Surrogate-model predictions

Formula & Symmetry & Case & Functional & Remark & Result \\
\hline
theta-Al$_{2}$O$_{3}$ & - & Nb–C defect pair ($\mathrm{Nb_{Al}}$–$\mathrm{C_{O}}$) & ML-HSE06 & - & binding energy (positive if they attract) (C_O(+4) + Nb_Al(+2) → C_O–Nb_Al(+6)) -2.73 eV \\
HfO2 & P21/c & P migration by the vacancy mechanism, monoclinic, on O's site, paired with a vacancy of O, charge -1 & ML-estimated r2SCAN & - & migration barrier 3.14 eV \\
4H-SiC & P63mc & S on Si's site next to interstitial N & ML-estimated HSE06 & shallow levels aren't counted & transition level above valence band (+2/+1) 0.22 eV \\